Machine-learning estimates, not calculations

Calculations on ZrH2(101) (I4/mmm) grown on RbTmO2(0001) (R-3m) with ML-r2SCAN+rVV10 (remark: this method failed a lab check: work of separation) yield a work of separation of 0.26 J/m².
Calculations on TiTc(100) (Pm-3m) grown on PtGeSe(100) (Pca21) with ML-r2SCAN+rVV10 (remark: this method failed a lab check: work of separation) yield a work of separation of 3.18 J/m².
Calculations on WP2(010) (Cmc21) grown on Ta5B6(010) (Cmmm) with ML-r2SCAN+rVV10 yield a work of separation of 2.82 J/m².
With ML-r2SCAN+rVV10, we obtain for TaO2(101) (P42/mnm) grown on Co(0001) (P63/mmc) a work of separation of 2.8 J/m².
With ML-r2SCAN+rVV10, we obtain for HfSi(001) (Pnma) grown on YSi2(10-11) (P6/mmm) a work of separation of 2.04 J/m².
Calculations on Sr2Nb5O9(001) (P4/mmm) grown on NdSe2(100) (P21/c) with ML-r2SCAN+rVV10 (remark: this method failed a lab check: work of separation) yield a work of separation of 1.4 J/m².
Calculations on I4/mcm CuAl2(101) on I4/m Hf5Te4(100) with ML-r2SCAN+rVV10 yield a work of separation of 1.05 J/m².
Calculations on Pnnm CuSe2(010) on P4/mbm YB4(001) with ML-r2SCAN+rVV10 yield a work of separation of 2.56 J/m².
Calculations on P6/mmm NdGa2(10-11) on P63/mmc Mo2GaC(0001) with ML-r2SCAN+rVV10 yield a work of separation of 3.65 J/m².
Calculations on I41/amd Sn(101) on I41/amd YPO4(100) with ML-r2SCAN+rVV10 (remark: this method failed a lab check: work of separation) yield a work of separation of 0.46 J/m².
Calculations on Zr3AlN(001) (Cmcm) grown on CaSnF6(01-12) (R-3) with ML-r2SCAN+rVV10 (remark: this method failed a lab check: work of separation) yield a work of separation of 3.38 J/m².
With ML-r2SCAN+rVV10, we obtain for Hf5Ge3(10-10) (P63/mcm) grown on TlBr(110) (Pm-3m) (remark: this method failed a lab check: work of separation) a work of separation of 1.48 J/m².
With ML-r2SCAN+rVV10, we obtain for Ni2Si(100) (Pnma) grown on Cu(110) (Fm-3m) a work of separation of 3.96 J/m².
Calculations on Pd2B(010) (Pnnm) grown on NaHF2(01-12) (R-3m) with ML-r2SCAN+rVV10 (remark: this method failed a lab check: work of separation) yield a work of separation of 0.41 J/m².
With ML-r2SCAN+rVV10, we obtain for LaCuOS(001) (P4/nmm) grown on Cu2ZnGeSe4(101) (I-42m) a work of separation of 1.1 J/m².
Calculations on In(101) (I4/mmm) grown on K2Te(111) (Fm-3m) with ML-r2SCAN+rVV10 (remark: this method failed a lab check: work of separation) yield a work of separation of 0.33 J/m².
With ML-r2SCAN+rVV10, we obtain for Mg4Nb2O9(0001) (P-3c1) grown on RbLaSe2(0001) (R-3m) a work of separation of 0.65 J/m².
With ML-r2SCAN+rVV10, we obtain for TaGe2(0001) (P6222) grown on AuZn(100) (Pm-3m) a work of separation of 2.49 J/m².
With ML-r2SCAN+rVV10, we obtain for Bi(01-12) (R-3m) grown on Si(110) (Fd-3m) (remark: this method failed a lab check: work of separation) a work of separation of 1.49 J/m².
With ML-r2SCAN+rVV10, we obtain for NbAs2(20-1) (C2/m) grown on Au(100) (Fm-3m) a work of separation of 2.1 J/m².
Calculations on Fm-3m LiH(100) on P42/mnm FeGa3(001) with ML-r2SCAN+rVV10 yield a work of separation of 0.67 J/m².
With ML-r2SCAN+rVV10, we obtain for Sc(0001) on N-ended TaN(10−12) (tungsten carbide structure) (remark: this method has passed no lab check, and failed one on pairs that react) a work of separation of 4.18 J/m².
With ML-r2SCAN+rVV10, we obtain for LaB6(111) (Pm-3m) grown on ScAlN2(100) (Pmc21) [wurtzite (11-20)] (remark: this method failed a lab check: work of separation) a work of separation of 1.97 J/m².
Calculations on TiTc(110) (Pm-3m) grown on CdSnAs2(110) (I-42d) with ML-r2SCAN+rVV10 (remark: this method failed a lab check: work of separation) yield a work of separation of 2.77 J/m².
Calculations on NbAs(001) (I41md) grown on Co3O4(100) (Fd-3m) with ML-r2SCAN+rVV10 (remark: this method failed a lab check: work of separation) yield a work of separation of 3.92 J/m².
With ML-r2SCAN+rVV10, we obtain for P4/mbm YB4(100) on P-3m1 CaMg2N2(0001) (remark: this method failed a lab check: work of separation) a work of separation of 1.25 J/m².
Calculations on Hf2Te(001) (C2/m) grown on HfSi2(001) (Cmcm) with ML-r2SCAN+rVV10 yield a work of separation of 2.16 J/m².
Calculations on R-3m CdCN2(11-20) on Pnma BaCO3(101) with ML-r2SCAN+rVV10 yield a work of separation of 0.86 J/m².
Calculations on In(001) (I4/mmm) grown on Ta2Si(211) (I4/mcm) with ML-r2SCAN+rVV10 yield a work of separation of 2.16 J/m².
With ML-r2SCAN+rVV10, we obtain for TaB2(10-11) (P6/mmm) grown on MoP(10-11) (P-6m2) a work of separation of 4.03 J/m².
With ML-r2SCAN+rVV10, we obtain for BaH2(001) (Pnma) grown on Gd3BiO3(001) (C2/m) a work of separation of 1.51 J/m².
With ML-r2SCAN+rVV10, we obtain for Pd2Si(0001) (P-62m) grown on Nb2GaC(0001) (P63/mmc) a work of separation of 4.59 J/m².